Surrogate-model predictions

formula	functional	ideal work of separation [J/m2]
I4/mmm WSi2(101) on I41md NbP(101)	ML-r2SCAN+rVV10	3.1